Predictions of a model fitted to DFT for real and hypothetical materials.

Task: estimate the ML-r2SCAN+rVV10 with HSE06 band edges result for LiPb(11-20) on an Y2Ge2O7(001) substrate (remark: this method failed a lab check).
Answer: n-type Schottky barrier height 0.79 eV

Task: estimate the ML-r2SCAN+rVV10 with HSE06 band edges result for Ag(111) on MgCO3(10−14) (calcite structure).
Answer: n-type Schottky barrier height 2.68 eV

Task: estimate the ML-DFT-r2SCAN result for amorphous Te74Ge26 oxide (remark: a learned potential made the glass).
Answer: static k value 17.3

Task: estimate the ML-HSE06 + SOC result for the Ga0.8125Al0.1875As/GaP0.1875As0.8125 heterojunction, (110) orientation, at the in-plane lattice constant of GaAs (remark: this method failed a lab check).
Answer: barrier height for holes going from the first layer to the second layer -0.04 eV

Q: What does ML-r2SCAN on a learned potential's paths give for zinc vacancy migration in zinc fluoride (#14) (path: the easiest)?
A: The migration barrier is 0.75 eV.

Q: What does ML-r2SCAN+rVV10 with HSE06 band edges give for YRh2(110) on a ZrOS(110) substrate (remark: this method failed a lab check)?
A: The n-type Schottky barrier height is 0.94 eV.

Task: estimate the ML-DFT-HSE06 result for the (10-11) surface of NaMgSnP3 (R3) (from the bulk band edges).
Answer: IP 4.46 eV

Task: estimate the ML-DFT-r2SCAN result for AlSiO3F (#84).
Answer: shear modulus 88 GPa